Learned estimates of DFT results for known or invented materials (not simulated directly)

formula  space group  theory  DOS(EF) [per eV per atom]
ZrMnCoAl  F4̄3m  ML-r²SCAN  0.505